Estimated by a model fitted to DFT

ML-r2SCAN+rVV10 run on monoclinic NdS₂(010)/cubic AlP(110) interface finished: work of separation = 0.86 J/m²
ML-r2SCAN+rVV10 run on Im-3m V(111) on P21/m PbTi3O7(001) (remark: this method failed a lab check: work of separation) finished: work of separation = 3.23 J/m²
ML-r2SCAN+rVV10 run on CsCl-type PrHg(110)/orthorhombic IrGe(001) interface finished: work of separation = 2.63 J/m²
ML-r2SCAN+rVV10 run on P63/mmc Ti(10-10) on Pm-3m LaCd(100) finished: work of separation = 2.58 J/m²
ML-r2SCAN+rVV10 run on hexagonal Zn(0001)/rhombohedral B₁₃C₂(0001) interface finished: work of separation = 2.31 J/m²
ML-r2SCAN+rVV10 run on Cd(0001) on ZnO(11−20) (wurtzite structure) (remark: this method failed a lab check: a work of adhesion's change between two substrates) finished: work of separation = 0.85 J/m²
ML-r2SCAN+rVV10 run on cubic LaMg(110)/hexagonal TaSi₂(101̄0) interface finished: work of separation = 2.97 J/m²
ML-r2SCAN+rVV10 run on fcc Au(100)/monoclinic MgGeO₃(110) interface (remark: this method failed a lab check: work of separation) finished: work of separation = 0.7 J/m²